Surrogate-model predictions

At the estimated HSE06 level, a cadmium atom occupying a hafnium site paired with a K_i interstitial in monoclinic HfO2 [P21/c] shows a binding energy for E_F pinned at the host's own trapped hole's level of 0.25 eV.
At the ML-predicted HSE06 level, substitutional Sn on the B sublattice beside Be substituting for B in bulk hexagonal BN shows a binding energy (positive if they attract) (Be_B(-1) + Sn_B(+1) → Be_B–Sn_B(0)) of 1.16 eV.
According to ML-predicted HSE06, a complex of Sn substituting for Si and Sn at a Si site in β-Si3N4 [P63/m] has a pair binding energy at total charge -4 of -1.24 eV.
According to estimated HSE06, a nearest-neighbor pair of interstitial Na and a P_C substitution in C [Fd-3m] has a neutral complex dissociation energy of 1.39 eV.